Machine-learning estimates, not calculations

estimated HSE06 hybrid DFT run on hexagonal WS2 in P63/mmc, F hopping between interstitial positions, bulk 2H, q = +1 finished: migration barrier = 1.71 eV
ML-estimated HSE06 hybrid DFT run on trigonal GeO2 in P3121, Te hopping between interstitial positions, α-quartz, q = +2 finished: migration barrier = 0.97 eV
ML-HSE06 hybrid DFT run on hexagonal SiC in P63mc, V_C-mediated S_C diffusion, 4H, q = -2 finished: migration barrier = 4.09 eV
ML-estimated r2SCAN meta-GGA run on Cu2O in Pn-3m, P migration by the interstitial mechanism, cuprite, charge -1 finished: migration barrier = 0.76 eV
ML-estimated HSE06 hybrid DFT run on GaP in F-43m, Ca migration by the interstitial mechanism, zinc-blende, charge +2 finished: migration barrier = 1.48 eV
ML-r2SCAN meta-GGA run on rhombohedral LiTaO3 in R3c, Be hopping between interstitial positions, rhombohedral, q = +2 finished: migration barrier = 1.1 eV
ML-estimated r2SCAN meta-GGA run on orthorhombic Si2N2O in Cmc21, Pt hopping between interstitial positions, orthorhombic, q = +2 finished: migration barrier = 0.86 eV
ML-HSE06 hybrid DFT run on monoclinic Ga2O3 in C2/m, W hopping between interstitial positions, β-phase, q = +3 finished: migration barrier = 1.57 eV